Formula, Symmetry, Functional, Result
calcium magnesium sulfide Ca3MgS4, "P4/mmm, #123", ML-r²SCAN shifted to the HSE06 gap, "E_onset (direct absorption, α = 1/μm) 4.08 eV"
Ti2Cr3Co, R-3m, ML-r2SCAN, interband contribution to ε2 at 1.25 eV 43.8